ML estimates for real and hypothetical materials

formula  space group  case  functional  remark  result
Y2Zr2O7/single-layer WSe2 interface  -  -  ML-r2SCAN with hybrid band edges  a learned potential made the glass; this method failed a lab check  conduction band discontinuity (Y2Zr2O7 relative to WSe2) 2.1 eV
Te3Ir8W9O36  #176  -  ML-r2SCAN meta-GGA  -  hole effective mass 4 m₀
Cu2SiO4  #58  (001) surface plane  an ML model of the study of adsorption in HSE06 (starting from r2SCAN+rVV10's structures)  -  HSE06 adsorption energy of CO -0.4 eV
AgZnGaTe3  #33  neutral V_{Te} center, Te-rich growth conditions  ML-r2SCAN+rVV10  -  formation enthalpy 2.2 eV
Cd2BeNiS4  #121  -  ML-r2SCAN+rVV10  -  shear modulus 24 GPa
amorphous SnO2-Al2O3-ZnO (molar ratio 84.7:5.8:9.5)  -  -  ML-r2SCAN+rVV10  a learned potential made the glass  volumetric mass density 6.3 g/cm3
Ni9Cu2Ga  #123  (102) surface plane  ML-r2SCAN meta-GGA  -  γ_surf 2.1 J/m2
Ta2Nb2Ru  #139  -  ML-r2SCAN meta-GGA  -  compression modulus 223 GPa
Ta8C5  #166  neutral V_{Ta} center, Ta-rich growth conditions  ML-r2SCAN meta-GGA  -  formation enthalpy 4.0 eV
1T-PdTe2(0001) deposited on rhombohedral ZnSnF6(01-12)  -  -  ML-r2SCAN+rVV10 with HSE06 band edges  this method failed a lab check  electron injection barrier 0.1 eV
amorphous Al2O3-Y2O3-TiO2 (molar ratio 45.6:29.8:24.6)  -  -  ML-r2SCAN+rVV10  a learned potential made the glass  Young's modulus 126 GPa
Ag2MoCl6  #35  -  ML-r2SCAN+U+rVV10  -  effective mass of electrons 3 m₀
SrSc4Ge2  P42/mnm  (211) surface  ML-r2SCAN meta-GGA  -  work function φ 3.2 eV
Ba2MgN2  I4/mmm  (001) surface  ML-r2SCAN meta-GGA  -  γ_surf 0.4 J/m2
Mn2AlLa2  #65  neutral V_{La} center, La-rich growth conditions  ML-r2SCAN meta-GGA  -  formation enthalpy 2.2 eV
Re (rhenium)  #194  dilute Si impurity  ML-r2SCAN meta-GGA  -  solution energy referenced to the solute's elemental chemical potential 0.0 eV
LaReN2  #122  -  ML-r2SCAN meta-GGA  -  compression modulus 170 GPa
ordered Ga1.5Al0.5O3  #2  Mg_{Al} center  ML-HSE06 hybrid DFT  further charges may be stable  transition level ε(0/−) measured from the VBM 0.7 eV
Cs3AlBi2MoO9  #14  -  ML-r2SCAN+U+rVV10  -  compression modulus 31 GPa
Pd2Ga  I4/mmm  -  ML-PBEsol with spin–orbit coupling  -  intrinsic resistivity at 300 K 6 micro-ohm cm
Li2ThSbAs  #164  -  ML-r2SCAN+rVV10  -  hole effective mass 0.6 m₀
CeNi3  #194  -  ML-r2SCAN meta-GGA  -  shear modulus 43 GPa
Ba3Al2Ge4  #12  neutral V_{Ba} center, Ba-rich growth conditions  ML-r2SCAN meta-GGA  -  formation enthalpy 2.7 eV
Ba2SeS  R-3m  -  ML-r2SCAN meta-GGA  -  hole effective mass 1.0 m₀